Surrogate-model predictions

P41212 MgAs4(100) on R-3 CaSnO3(10-14) was studied in ML-estimated r2SCAN+rVV10, where its interface separation energy equals 0.63 J m-2.
Within ML-estimated r2SCAN+rVV10, Fm-3m La(111) on F-43m ZrCoBi(100) (remark: this method failed a lab check: work of separation) is found to have an interface separation energy of 2.36 J m-2.
Within ML-estimated r2SCAN+rVV10, R-3 Y6WO12(11-20) on I4/mmm Ba2ZrO4(001) is found to have an interface separation energy of 1.14 J m-2.
Within ML-estimated r2SCAN+rVV10, P213 CoSi(100) on Fm-3m NdSb(100) is found to have an interface separation energy of 2.33 J m-2.
Within ML-estimated r2SCAN+rVV10, Pd(001) on GeO2(0001) (quartz structure) (remark: this method failed a lab check: a work of adhesion's change between two substrates) is found to have a work of interfacial separation per unit area of 0.55 J m-2.
Ama2 Sr2SnS4(100) on P213 ZrOS(110) was studied in ML-estimated r2SCAN+rVV10, where its interface separation energy equals 0.77 J m-2.
Within ML-estimated r2SCAN+rVV10, I4/mmm Y2BiO2(101) on Fm-3m PbTe(110) (remark: this method failed a lab check: work of separation) is found to have an interface separation energy of 0.74 J m-2.
Within ML-estimated r2SCAN+rVV10, Fm-3m PtIn2(111) on P6/mmm NbB2(0001) is found to have an interface separation energy of 2.99 J m-2.
rock salt-type KCl(110) covered by Ni(001) was studied in ML-estimated r2SCAN+rVV10 (remark: this method failed a lab check: a work of adhesion's change between two substrates), where its work of interfacial separation per unit area equals 0.62 J m-2.
P4/mmm BaNb4O6(100) on Fm-3m LaSe(100) was studied in ML-estimated r2SCAN+rVV10, where its interface separation energy equals 2.14 J m-2.
Within ML-estimated r2SCAN+rVV10, R-3m MgB9N(0001) on P-31m SrSb2O6(11-20) is found to have an interface separation energy of 3.27 J m-2.
Within ML-estimated r2SCAN+rVV10, P63/mmc Ti(0001) on I-42m Cu2HgGeS4(103) (remark: this method failed a lab check: work of separation) is found to have an interface separation energy of 3.79 J m-2.
Fd-3m ZrMo2(111) on R-3m Ba2PCl(0001) was studied in ML-estimated r2SCAN+rVV10 (remark: this method failed a lab check: work of separation), where its interface separation energy equals 1.01 J m-2.
Fm-3m LiF(100) on R-3m AgScO2(01-12) was studied in ML-estimated r2SCAN+rVV10, where its interface separation energy equals 0.62 J m-2.
Within ML-estimated r2SCAN+rVV10, I4/mmm ZrAl3(001) on P42/mnm IrO2(110) is found to have an interface separation energy of 4.17 J m-2.
Within ML-estimated r2SCAN+rVV10, I4/m Ti4O5(101) on F-43m NiMnSb(110) is found to have an interface separation energy of 2.61 J m-2.